Al2SnTe (I-42d) by ML-HSE06 -> electronic contribution to the dielectric constant 11
amorphous Al49Bi36Si15 oxide by ML-r2SCAN+rVV10 (remark: a learned potential made the glass) -> Young's modulus 80 GPa
CrNbO5 (P2_1/m), for T = 300 K by ML-r2SCAN+U -> isotopically pure lattice thermal conductivity 5 W/(m K)
Cu2CdSnS4(001) (I-42m) with a PtSb(10-10) (P6_3/mmc) overlayer by ML-r2SCAN+rVV10 with HSE06 band edges (remark: this method failed a lab check) -> n-type barrier height 0.3 eV
ThPa2MnBr12 (R3m) by ML-r2SCAN+rVV10 -> predicted band-gap energy 0.5 eV
barium telluride (11-24) surface (P6_3/mmc) by ML-r2SCAN+rVV10 -> ionization potential (IP) 4.3 eV
Y2Sb2Se7 (Ibam) by ML-r2SCAN+U -> bulk modulus 43 GPa
Pr3GaN (Pm-3m), neutral N vacancy, N-rich by ML-r2SCAN -> formation energy 3.9 eV
Cu2Si3O8 (100) surface (C2/m) by ML-r2SCAN -> ionization potential (IP) 6.3 eV
Ag3H35C23N12 (P1) by ML-r2SCAN+rVV10 -> valence-band hole effective mass 3 mₑ
Ba6V3SbO16 (R3m) by ML-r2SCAN (remark: without LO-TO splitting) -> maximum zone-center phonon frequency (no LO-TO splitting) 886 cm⁻¹
GaAsO4(01-12) (P3_121) with an Ag(100) (Fm-3m) overlayer by ML-r2SCAN+rVV10 with HSE06 band edges (remark: this method failed a lab check) -> n-type barrier height 1.4 eV
film of Nb0.7Y0.3O2.2 on 4H-SiC by ML-r2SCAN with hybrid band edges (remark: a learned potential made the glass; this method failed a lab check) -> CBO (Nb0.7Y0.3O2.2 − 4H-SiC) -0.3 eV
K2MgPt2O6 (C2/m) by ML-r2SCANh -> electronic contribution to the dielectric constant 4.1
InSbS4 (Imma) by ML-HSE06 -> electronic contribution to the dielectric constant 6.5
RbGaSCl2 (101) surface (Immm) by ML-r2SCAN -> ionization potential (IP) 6.1 eV
SrAl2Si2 (P-3m1), Al/Si site exchange, charge: 0 by ML-r2SCAN -> ΔE for site exchange of a nearby atom pair 1.9 eV
ZnSn2O5 (Cmcm), Fe_Zn defect by ML-r2SCAN with HSE06 band edges (remark: further charges may be stable) -> transition level ε(0/+) measured from the VBM 2.5 eV
RbIn2NbS4 (P-421c) by ML-r2SCAN+rVV10 -> conduction-band effective mass 1.4 mₑ
crystalline ZnRu on amorphous HfO2 with 2 O/nm² between them by ML-r2SCAN (remark: a learned potential made the glass; this method failed a lab check) -> effective workfunction Φ_eff 4.8 eV
Tb5SiSe5 (10-1) surface (C2/m) by ML-RPBE -> DFT-RPBE adsorption energy E_ads of C 3.1 eV
junction between GaPSb (Sb fraction 0.3125) and InGaAs (In fraction 0.375) (substrate: InAs(001)) by ML-HSE06 + SOC (remark: this method failed a lab check) -> CBO (In0.375Ga0.625As − GaP0.6875Sb0.3125) -0.4 eV
AlMo5S9 (P2/c) by ML-r2SCAN+U -> predicted band-gap energy 0.4 eV
CaRuSiO5 (100) surface (P-1), from the bulk band edges by ML-HSE06 -> ionization potential (IP) 6.4 eV
Fm-3m Pb(100) on P63mc ZnS(0001)A [4H polytype], fit 2 by ML-r2SCAN+rVV10 (remark: this method failed a lab check) -> separation work 0.7 J/m2
Tm2ZrS5 (P63) by ML-r2SCAN -> ion-clamped dielectric constant (r²SCAN) 7.6
film of TiSi(110) (Pnma) on Bi2Se3(0001) (R-3m) by ML-r2SCAN+rVV10 (remark: this method failed a lab check) -> separation work 0.9 J/m2
SrCaPt2Zn (Imm2) by ML-r2SCAN -> shear modulus μ 34 GPa
film of BiOCl(001) (P4/nmm) on BaHBr(001) (P4/nmm) by ML-r2SCAN+rVV10 (remark: this method failed a lab check) -> separation work 0.3 J/m2
KAg7Al8O16 (P1) by ML-r2SCAN -> valence-band hole effective mass 7 mₑ
ordered Fe2Sn0.4Ge0.6P3 (Fd-3m) by ML-r2SCAN -> orientation-averaged linear expansion coefficient α(300 K) 9 ppm/°C
amorphous 98P2O5·2Y2O3 by ML-r2SCAN+rVV10 (remark: a learned potential made the glass) -> per-atom formation energy -2.2 eV/atom